Rough figures, taken from calculations and perturbed at random.

Approximate r²SCAN (VASP, relaxed, k points: 3) predicts the bulk-to-site segregation energy for substitutional Ga on Si site 3 of plane 5, with 4 Si nearest neighbors, in wide sample 3 of an amorphous Ti0.50Si0.50 contact to Si to be about -0.6 eV.
If you need the metastable (+1/0) CTL above the VBM for the Be–Be complex (BeAl–BeAl) in wurtzite aluminium nitride (remark: the host may rearrange around Be_Al–Be_Al(+1)), approximate PBE0 gives about 1.49 eV.
For the metastable (0/-1) CTL below the CBM of the Si–Mg complex (SiHf–MgHf) in ordered Hf0.5Zr0.5O2 (Pc, monoclinic, ordered alloy) (remark: the host may rearrange around Mg_Hf–Si_Hf(0)), approximate HSE yields about 3.3 eV.
The E_seg at the most stable site obtained with approximate r²SCAN for Ru with Na in solid solution (800 K) is -1.03 eV.
The shift of the VBO and CBO (In0.5Al0.5As − In0.5Ga0.5As) obtained with approximate r²SCAN for Bi substituting for As at the In0.5Al0.5As/In0.5Ga0.5As(001) heterointerface (1.44×10¹⁴/cm²) is about 0.00 eV.
Turning to the H–vacancy complex (H_i–V_Cu) in red copper oxide (Pn-3m, cubic) (remark: the host may rearrange around v_Cu(0)), the approximate HSE binding energy (energy cost of separating the pair) for neutral defects amounts to 2.8 eV.
[approximate r²SCAN+rVV10 with HSE06 band edges] The valence band offset Ev(InGa3N4) − Ev(SrCN2) for a monoclinic InGa3N4 (010) [wurtzite (11-20)]/rhombohedral strontium cyanamide (01-12) stack is about 1.1 eV.
The table lists the approximate r²SCAN energy of segregation to the interface from within GaAs for a substitutional Mg impurity (Al or Ga site) at the AlAs/GaAs(001) interface (1.56×10¹⁴/cm²) as about 0.03 eV.
For Mo_i migration in bixbyite scandium sesquioxide (charge state +2, unpaired electrons: 2), the migration energy (Em) for three-dimensional transport at the approximate HSE level of theory is 2.5 eV.
This section concerns P2/c GdTaO4(010) on Pnma SrGd2O4(100) (remark: 4f levels left out), whose conduction band offset Ec(GdTaO4) − Ec(SrGd2O4) in approximate r²SCAN+rVV10 with HSE06 band edges is -1.4 eV.
Result for the vacancy–O complex (VS–OS) in 2H-moly disulfide, approximate HSE level, binding energy (energy cost of separating the pair) for O_S^0 + V_S^-1 -> (O_S–V_S)^-1: about -0.01 eV.
Turning to 1L-Bi2Te2S/1L-platinum dioxide (remark: this method failed a lab check: barrier for holes), the approximate r²SCAN+rVV10 with HSE06 band edges valence band offset Ev(PtO2) − Ev(Bi2Te2S) amounts to -1.97 eV.
For reference, the approximate r²SCAN energy of segregation to the interface from within Si0.5Ge0.5 for Ga replacing Ge or Si at the interface between Si0.5Ge0.5 and the Si(001) substrate (0.84×10¹⁴/cm²) (remark: the alloy is an ordered stand-in) is 0.1 eV.
In the approximate r²SCAN+rVV10 with HSE06 band edges description of Fm-3m InTe(111) on P63/mmc MoS2(0001) (remark: this method failed a lab check: a barrier's change between two metals on one substrate), the Schottky barrier Φp is about 0.90 eV.
